Surrogate-model predictions

CoSi(100)/ScRh₃(100) junction by ML-r2SCAN+rVV10 => work of separation 4.3 J/m²
Pnma Ir3Si4(100) on Pm-3m YPt3(100) by ML-r2SCAN+rVV10 => work of separation 4.6 J/m²
Be(0001)–WSi₂(110) interface by ML-r2SCAN+rVV10 (remark: this method has passed no lab check, and failed one on pairs that react) => work of separation 2.9 J/m²
Pm-3m SrTl(110) on Pnma CsPbBr3(010) by ML-r2SCAN+rVV10 (remark: this method failed a lab check: work of separation) => work of separation 0.9 J/m²
Co₂B(101)/Ba₂NF(01-12) junction by ML-r2SCAN+rVV10 (remark: this method failed a lab check: work of separation) => work of separation 0.8 J/m²
Pmmn Cu3Al(001) on Fd-3m C(111) by ML-r2SCAN+rVV10 (remark: this method failed a lab check: work of separation) => work of separation 4.4 J/m²
ScRh₃(100)/Cu₃Sn(001) junction by ML-r2SCAN+rVV10 => work of separation 3.7 J/m²
Mo(111)/ScGe(001) junction by ML-r2SCAN+rVV10 => work of separation 3.4 J/m²
V₃Sb(110)/Na₂Se(110) junction by ML-r2SCAN+rVV10 (remark: this method failed a lab check: work of separation) => work of separation 1.5 J/m²
PtSn₂(111)/Ti₃Al(10-10) junction by ML-r2SCAN+rVV10 => work of separation 2.6 J/m²
I-42d ZnSiAs2(110) on Fm-3m Na2O(110) by ML-r2SCAN+rVV10 => work of separation 1.7 J/m²
V(110)–Hf-terminated SrHfO₃(010) interface by ML-r2SCAN+rVV10 (remark: this method failed a lab check: a work of adhesion's change between two substrates) => work of separation 2 J/m²
NbSb₂(20-1)/Bi₂Te₂Se(0001) junction by ML-r2SCAN+rVV10 (remark: this method failed a lab check: work of separation) => work of separation 0.4 J/m²
CaBr₂(010)/hexagonal CdS(10-10) junction by ML-r2SCAN+rVV10 => work of separation 0.6 J/m²
P63/mmc AlTi4N3(0001) on R-3m RbPrSe2(10-11) by ML-r2SCAN+rVV10 (remark: this method failed a lab check: work of separation) => work of separation 1.3 J/m²
NdCd(100)/Sr₃P₂O₈(01-12) junction by ML-r2SCAN+rVV10 (remark: this method failed a lab check: work of separation) => work of separation 1 J/m²
Pm-3m TbMg(110) on P6/mmm SrPd5(0001) by ML-r2SCAN+rVV10 => work of separation 3.8 J/m²
Gd₂BiO₂(103)/Sr₂PdO₃(001) junction by ML-r2SCAN+rVV10 (remark: this method failed a lab check: work of separation) => work of separation 1 J/m²
I-42d SiO2(100) on Fddd Ag2SeO4(011) by ML-r2SCAN+rVV10 => work of separation 1.5 J/m²
NiAl(110)/TiSi₂(021) (Cmcm) junction by ML-r2SCAN+rVV10 => work of separation 2.6 J/m²
ZnSnF₆(01-12)/Al₅C₃N(0001) junction by ML-r2SCAN+rVV10 => work of separation 0.6 J/m²
Ti₆O(0001)/Nb₂C(100) junction by ML-r2SCAN+rVV10 => work of separation 4.5 J/m²
V₃Sb(110)/BaZrO₃(110) junction by ML-r2SCAN+rVV10 (remark: this method failed a lab check: work of separation) => work of separation 2.4 J/m²
hexagonal NbN(10-10)/ScPdSb(100) junction by ML-r2SCAN+rVV10 (remark: this method failed a lab check: work of separation) => work of separation 1.5 J/m²